Learned estimates of DFT results for materials that may not exist (not first-principles results).

- ZnTaRh6 (space group Cm, No. 8): ML-DFT (r2SCAN) plasma frequency 4.09 eV